A fitted model's guesses for known or invented materials (not simulated directly):

| compound | space group | theory | remark | result |
|---|---|---|---|---|
| a-Ca–Si–Al–Ge–O (12.9 at.% Ca, 10.5 at.% Si, 8.2 at.% Al, 7.4 at.% Ge and 61 at.% O) | - | ML-r2SCAN | a learned potential made the glass | static dielectric constant 8.4 |
| PbYAgS3 | C2/m | ML-r2SCAN and r2SCAN+rVV10 | - | static dielectric constant 39.1 |
| KNa2Ni2O4 | P21/c | ML-r2SCAN+U | - | electron effective mass 14.8 electron masses |
| CsNbS4Sr | P21/m, no. 11 | ML-r2SCAN+rVV10 | - | hole mass 1.58 m_e |
| thoria | C2/m, no. 12 | ML-HSE06 | - | electronic permittivity 4.07 |
| C3CoHf2S6Ti4(001) slab | C2/m, no. 12 | ML-r2SCAN | - | surface energy 0.51 J/m² |
| 4H-SiC with an a-Sc0.8Zr0.2O1.6 overlayer | - | ML-r2SCAN with hybrid band edges | a learned potential made the glass; this method failed a lab check | electron barrier 0.50 eV |
| a-Nb–Ba–Bi–Si–O (21.6 at.% Nb, 5.8 at.% Ba, 3.5 at.% Bi, 1.3 at.% Si and 67.7 at.% O) | - | ML-r2SCAN+rVV10 | a learned potential made the glass | formation energy -2.85 eV/atom |